Estimates from a network trained on simulations for possibly hypothetical materials (not simulated directly).

ML-r2SCAN with hybrid band edges predicts that the a-Mg2Ta2O7/WS2 monolayer heterojunction (remark: a learned potential made the glass; this method failed a lab check) has a conduction band offset E_c(insulator) − E_c(semiconductor) of 1.8 eV.

ML-r2SCAN meta-GGA gives monoclinic ZrTa4Ru5 intermetallic (space group C2) an estimated band gap E_g of 0.0 eV.

ML-r2SCAN meta-GGA predicts that monoclinic tantalum chromium carbide (Ta2Cr4C3) (space group C2/m) has a ΔH_f of -0.2 eV/atom.

ML-r2SCAN and PBEsol predicts that orthorhombic AgCu2TaTe2S2 (space group Cmm2) has a low-frequency dielectric constant of 7.

ML-r2SCAN+rVV10 with HSE06 band edges gives the cubic LiZn (110)/orthorhombic InI (010) contact (remark: this method failed a lab check) an n-type Schottky barrier height of 0.5 eV.

ML-r2SCAN+rVV10 gives B1 ErAs (100) with a C49 ZrSi2 (001) overlayer (remark: this method failed a lab check) a work of separation of 1.2 J/m^2.

ML-r2SCAN meta-GGA predicts that a crystalline Pd/a-Al2O3 gate stack (remark: a learned potential made the glass; this method failed a lab check) has an effective gate work function φ_m,eff of 5.3 eV.

ML-r2SCAN meta-GGA gives orthorhombic ZrAl2Si2Te2O15 (space group Pnma) an electron effective mass of 0.7 m0.

ML-HSE06 with spin–orbit coupling gives the junction between Al0.0625Ga0.9375As0.5625Sb0.4375 and In0.6875Al0.125Ga0.1875As0.1875P0.8125, strained to InP (001) (remark: this method failed a lab check) a conduction band offset E_c(second layer) − E_c(first layer) of 0.0 eV.

ML-r2SCAN with HSE06's shift gives amorphous Si28Hf5.3O66.7 (remark: a learned potential made the glass; this method failed a lab check) an estimated optical band gap E_g from the Tauc plot of 6.5 eV.

ML-r2SCAN meta-GGA gives hexagonal ScCdAsTe (space group P63mc) a ΔH_f of -0.9 eV/atom.

ML-r2SCAN meta-GGA gives ZrIrCuIn (space group F-43m) a ΔH_f of -0.5 eV/atom.

ML-r2SCAN meta-GGA gives amorphous Al–Ge–Ta–O–N (21.7 at.% Al, 8.6 at.% Ge, 7.1 at.% Ta, 52.6 at.% O and 10 at.% N) (remark: a learned potential made the glass) an estimated E_g (with band tails) of 3.2 eV.

ML-r2SCAN meta-GGA predicts that (Eu,Gd)O_x-inserted amorphous SiO2/HfO2 (inserted cations: 50% Eu, 50% Gd) (remark: a learned potential made the glass; this method failed a lab check; the HfO2 is largely crystalline) has a ΔV_th of -0.45 V.

an ML model of a dielectric-dependent hybrid with spin–orbit coupling gives the junction between PbHfO3 and KTa0.25Nb0.75O3, strained to Ba0.5Pb0.5Hf0.75Sn0.25O3 (001) (remark: this method failed a lab check) a valence band offset E_v(first layer) − E_v(second layer) of 0.5 eV.

ML-r2SCAN meta-GGA predicts that the (100) surface of NdSmB2N4 (space group C2) (remark: 4f levels left out) has an IP of 3.5 eV.

ML-r2SCAN meta-GGA gives tetragonal magnesium manganese telluride (Mg3MnTe4) (space group P-4m2) an electron effective mass of 1.8 m0.

ML-r2SCAN meta-GGA predicts that an YGa6 contact to β-Ga2O3 (010) has a γ_int of 0.3 J/m^2.

ML-r2SCAN+U gives rhombohedral MnTi(AlO3)2 (space group R-3) (remark: without LO-TO splitting) a maximum zone-center phonon frequency (no LO-TO splitting) of 748 cm⁻¹.

ML-r2SCAN+rVV10 predicts that two-layer NaSnAsO3F(OH) (remark: this method failed a lab check) has a work of separation of 0.54 J/m^2.

ML-r2SCAN meta-GGA predicts that LaGaGe (space group P3m1) has a ΔH_f of -0.8 eV/atom.

ML-r2SCAN meta-GGA gives monoclinic yttrium zinc gold fluoride (YZnAuF8) (space group C2) a low-frequency dielectric constant of 6.5.

ML-r2SCAN meta-GGA predicts that the Ca_Si–Si_Ca double antisite in trigonal calcium disilicide (space group P-3m1) (charge: 0) has a ΔE for site exchange of a nearby atom pair of 3.7 eV.

ML-r2SCAN meta-GGA predicts that La3WO6Cl3 (space group P63/m) has a ΔH_f of -3.2 eV/atom.